| compound | method | remark | energy of formation from the elements [eV per atom] |
|---|---|---|---|
| a-Ga–Sn–Zn–Zr–O (23.9 at.% Ga, 7 at.% Sn, 5.5 at.% Zn, 2.7 at.% Zr and 60.9 at.% O) | ML-r2SCAN+rVV10 | a learned potential made the glass | -2.03 |